Approximate values: calculated results with some random noise added.

At the approximate DFT-HSE06 level, the trap level E_t − E_v (0/2-) for a complex of F replacing O and a Sn vacancy defect (F_O–Vac_Sn) in rutile tin(IV) oxide (P4_2/mnm) (remark: the host may rearrange around F_O–v_Sn(0); F_O–v_Sn can rearrange into a lower defect) is 1.81 eV.
For the ΔE_seg per defect of the second structure of the Σ = 17 (530) boundary in molybdenum with its spacious and compact atomic sites both vacant, approximate r²SCAN (Ansatz, on a learned potential's structure, mesh ang: 32) yields -3.19 eV.
In approximate r²SCAN+rVV10 with HSE06 band edges, the conduction-band edge of the top layer above that of the bottom layer associated with Bi2Te2S on PtO2 is about -0.29 eV.
This section concerns Zn in place of Ge at the interface of GaAs on Ge(110) (1.46×10¹⁴ per cm²), whose site energy w.r.t. the main interface site (substitutional, 1st Ge atomic layer) in approximate DFT-r2SCAN is -0.04 eV.
Approximate DFT-HSE06 | a La vacancy defect (Vac_La) in hexagonal lanthanum sesquioxide (P-3m1) | metastable trap depth E_c − E_t (2-/3-) | about 4.35 eV
With the approximate DFT-HSE06 functional, the metastable donor ionization energy (1+/0) for Si on Al's site in α-Al2O3 (R-3c) works out to -0.43 eV.
Property: electron SBH shift; system: Se replacing Si at site 5, coordinated by 7 Ti and 1 Ge, in the amorphous layer of an a-Ti0.50(Si,Ge)0.50/Si0.5Ge0.5 contact (sample 21); approximate r²SCAN (Ansatz, on VASP's structure) value: 0.01 eV.
Within the approximate DFT-r2SCAN approximation, the energy change on moving the impurity from the main interface site to the Si site in the first atomic layer of Si0.5Ge0.5 for Mg in place of Ge or Si at the interface of Si0.5Ge0.5 on Si(001) (1.69×10¹⁴ per cm²) (remark: the alloy is an ordered stand-in) takes the value 0.17 eV.
In the approximate DFT-HSE06 description of interstitial Br diffusion in garnet Y3Al5O12 (q=-1) (remark: In r2SCAN a form with the displaced host atom further from the guest, or the host further rearranged, lies up to 0.9 eV below the lowest compact form), the three-dimensional migration energy is 0.90 eV.
We report the approximate DFT-HSE06 three-dimensional migration energy for Ta migration by the interstitial mechanism in AlAs (F-43m, zinc-blende, charge +2, unpaired electrons: 3) (remark: If the spin changes on the way, to 1 unpaired electrons, the barrier in r2SCAN could be as low as 2.27 eV; If the spin changes on the way, to 1 unpaired electrons, the barrier in HSE06 could be as low as 2.34 eV) as 2.44 eV.
The short answer is that the approximate HSE06 + spin-orbit coupling conduction-band edge of the second layer above that of the first layer for the GaN/Ga0.8125Al0.1875N heterojunction (substrate: GaN(10−10)) is 0.34 eV.
